Surrogate-model predictions

We ran estimated r2SCAN on niobium hopping via vacancies in Ge [Fd-3m] (diamond-cubic, on Ge's site, paired with a vacancy of Ge, charge -1) and found that its rate-limiting migration barrier is 1.45 eV.